Rough figures, taken from calculations and perturbed at random.

Here the ideal work of separation for the PtCoO2(0001)/Al(111) interface is given by approximate r2SCAN+rVV10 as 7.15 J/m2.
[approximate HSE06 hybrid DFT] The E_mig along [0 0 1] for In_{i} diffusion in tetragonal SnO2 (P42/mnm, no. 136, rutile, q=+3) is 0.79 eV.
In approximate HSE06 hybrid DFT, the binding energy Eb (neutral defects, positive if bound) associated with the V_{Zn}–In_{Zn} center in wurtzite ZnO is about 2.54 eV.
For the conduction band offset of the second layer with respect to the first layer of the In0.625Al0.375As0.4375P0.5625–InGaP (87.5% In) heterointerface on a (001) InP substrate, approximate HSE06 + spin-orbit coupling yields about -0.5 eV.
The Ec − ε(-2/-1) obtained with approximate HSE06 hybrid DFT for the Sc_{Si}–Sc_{Si} center in 4H-SiC is about 1.46 eV.
Q: What is the approximate r2SCAN+rVV10 work per unit area to rigidly separate the interface for the ML Bi2Te3/Nb(100) interface (remark: the sheet didn't stay whole)? A: 3.98 J/m2.
Estimated migration energy (Em) for three-dimensional transport for vacancy-assisted diffusion of substitutional zirconium on gallium sites in cubic GaAs (F-43m, no. 216, zinc-blende, q=-2) (approximate HSE06 hybrid DFT): 1.9 eV.
Approximate r2SCAN (Ansatz, on VASP's structure) predicts the change in electron Schottky barrier height for Al for Si in plane 1 (site 5, with 1 Ti and 4 Si as neighbours) at a contact of amorphous Ti0.50Si0.50 on Si, wide sample 6 to be 0.17 eV.
The approximate r2SCAN meta-GGA number for the solute segregation energy at the strongest trapping site of O in Ni at 700 K is -1.9 eV.
Within approximate r2SCAN+rVV10, the ideal work of separation for I-42d CuAlS2(110) on Ia-3 Y2O3(110) comes to about 2.16 J/m2.
The short answer is that the approximate r2SCAN+rVV10 with HSE06 band edges valence band offset of the film with respect to the substrate for a film of HfO2(010) [Pbca] on BiGaO3(001) is -2.24 eV.
Based on approximate PBE0, the binding energy Eb ((In_{Ga}-In_{Ga})^{0} from In_{Ga}^{0} + In_{Ga}^{0}, positive if bound) for In on Ga's site next to In on Ga's site in β-Ga2O3 (C2/m) is estimated at 0.2 eV.
The approximate HSE06 hybrid DFT result for the ε(-3/-1) − Ev of the Y_{Zr}–Mg_{Zr} center in monoclinic ZrO2 (P21/c, no. 14) is 1.3 eV.
Checked the approximate r2SCAN meta-GGA migration barrier within the (0 0 1) plane for Al_{i} diffusion in tetragonal SnO (P4/nmm, no. 129, tetragonal, q=+3) (remark: The lowest form's or the saddle's largest moves, in the smaller cell and then in HSE06, add up to over 0.8 Å, so HSE06's value is less sure) and got 2.4 eV.
The approximate r2SCAN meta-GGA formation energy of a vacancy for vacancy-assisted diffusion of substitutional zirconium on rhodium sites in cubic Rh (Fm-3m, no. 225, fcc) is 1.75 eV.
The conduction band offset of the film with respect to the substrate for a film of FeGa3(001) on NbFeSb(100), according to approximate r2SCAN+rVV10 with HSE06 band edges, is about 0.4 eV.
Result for the F_{O}–C_{O} center in baddeleyite (ZrO2), approximate HSE06 hybrid DFT level, metastable Ec − ε(+1/+2): 2.4 eV.
